Machine-learning estimates, not calculations

[ML-estimated r²SCAN+rVV10] Mo₃Ga(100) (Pm3̄n) deposited on Nb₃B₂(100) (P4/mbm): work of separation = 5 J m-2
[ML-estimated r²SCAN+rVV10] indium arsenide (111)A (F4̄3m) deposited on lead sulfide (111) (Fm3̄m): work of separation = 0.6 J m-2
[ML-estimated r²SCAN+rVV10] YIr₂(111) (Fd3̄m) deposited on Ga₄GeO₈(201̄) (C2/m) (remark: this method failed a lab check: work of separation): work of separation = 1.5 J m-2
[ML-estimated r²SCAN+rVV10] Fd-3m SrPd2(111) on Fm-3m NaCl(100) (remark: this method failed a lab check: work of separation): work of separation = 0.5 J m-2
[ML-estimated r²SCAN+rVV10] P63mc CdSe(10-10) on P21/c CaTiSiO5(100): work of separation = 0.5 J m-2
[ML-estimated r²SCAN+rVV10] Ti₅Al₂C₃(0001) (R3̄m) deposited on sodium iodide (100) (Fm3̄m) (remark: this method failed a lab check: work of separation): work of separation = 0.8 J m-2
[ML-estimated r²SCAN+rVV10] R-3m Y2C(0001) on P42/mnm TaO2(110): work of separation = 2.4 J m-2
[ML-estimated r²SCAN+rVV10] Pm-3n Nb3Au(111) on P63/mmc AuSn(0001): work of separation = 3.5 J m-2
[ML-estimated r²SCAN+rVV10] lanthanum oxyselenide (0001) (P3̄m1) deposited on Ba₂ZrO₄(001) (I4/mmm): work of separation = 0.6 J m-2
[ML-estimated r²SCAN+rVV10] Fd-3m MgAl2O4(110) on P42/mnm SnO2(110): work of separation = 1.3 J m-2
[ML-estimated r²SCAN+rVV10] F-43m AlSb(100) on F-43m LiAlSi(100): work of separation = 2.2 J m-2
[ML-estimated r²SCAN+rVV10] zinc selenide (100) (F4̄3m) deposited on ruthenium disulfide (100) (Pa3̄): work of separation = 1.1 J m-2
[ML-estimated r²SCAN+rVV10] trinickel diselenide (101̄1) (R32) deposited on zinc indium selenide (100) (I4̄) (remark: this method failed a lab check: work of separation): work of separation = 0.6 J m-2
[ML-estimated r²SCAN+rVV10] rhodium trifluoride (011̄2) (R3̄c) deposited on lithium antimonide (111) (Fm3̄m): work of separation = 2.2 J m-2
[ML-estimated r²SCAN+rVV10] tantalum nitride (101̄1) (P6̄2m) deposited on Sr₃P₄(010) (Fdd2) (remark: this method failed a lab check: work of separation): work of separation = 1.7 J m-2
[ML-estimated r²SCAN+rVV10] Sr₃Sn₂O₇(100) (Cmcm) deposited on copper vanadium selenide (100) (P4̄3m): work of separation = 0.9 J m-2
[ML-estimated r²SCAN+rVV10] cobalt(100) (Fm3̄m) deposited on FeNi₃(111) (Pm3̄m): work of separation = 4.6 J m-2
[ML-estimated r²SCAN+rVV10] niobium(110) (Im3̄m) deposited on palladium monosilicide (111) (Pnma): work of separation = 4.3 J m-2
[ML-estimated r²SCAN+rVV10] strontium hydride chloride (001) (P4/nmm) deposited on AlInP₂(001) (P4̄m2) [zincblende (100)]: work of separation = 0.5 J m-2
[ML-estimated r²SCAN+rVV10] iridium oxide (101) (P4₂/mnm) deposited on Ti₈C₅(0001) (R3̄m): work of separation = 6.6 J m-2
[ML-estimated r²SCAN+rVV10] NdRhO₃(001) (Pnma) deposited on potassium tantalate (110) (Pm3̄m): work of separation = 2.6 J m-2
[ML-estimated r²SCAN+rVV10] I41/amd YSi2(101) on P-3m1 BaMg2Bi2(10-11) (remark: this method failed a lab check: work of separation): work of separation = 0.9 J m-2
[ML-estimated r²SCAN+rVV10] zirconium(101̄0) (P6₃/mmc) deposited on K₂PtS₂(001) (Immm) (remark: this method failed a lab check: work of separation): work of separation = 0.8 J m-2
[ML-estimated r²SCAN+rVV10] magnesium(0001) on lanthanum oxyorthosilicate (100) (X1 oxyorthosilicate structure) (remark: this method failed a lab check: a work of adhesion's change between two substrates): work of separation = 0.9 J m-2
[ML-estimated r²SCAN+rVV10] Cmcm ScGe(010) on Pm-3m FeCo(110): work of separation = 2.8 J m-2
[ML-estimated r²SCAN+rVV10] ThNi₂(0001) (P6/mmm) deposited on Co₂MnSn(111) (Fm3̄m): work of separation = 4.9 J m-2
[ML-estimated r²SCAN+rVV10] NbIr(100) (P4/mmm) deposited on tantalum(110) (Im3̄m): work of separation = 5.7 J m-2
[ML-estimated r²SCAN+rVV10] tantalum triselenide (001) (P2₁/m) deposited on SmRh(100) (Pm3̄m): work of separation = 2.4 J m-2
[ML-estimated r²SCAN+rVV10] Pnma YF3(010) on C2/m SrBi2O4(100): work of separation = 0.2 J m-2
[ML-estimated r²SCAN+rVV10] KAs(001) (P2₁2₁2₁) deposited on osmium diantimonide (101) (Pnnm): work of separation = 0.8 J m-2
[ML-estimated r²SCAN+rVV10] Pm-3m TiRu(100) on F-43m AgI(110) (remark: this method failed a lab check: work of separation): work of separation = 1.7 J m-2
[ML-estimated r²SCAN+rVV10] barium hexafluorotitanate (101̄0) (R3̄m) deposited on lanthanum hafnate (110) (Fd3̄m): work of separation = 0.7 J m-2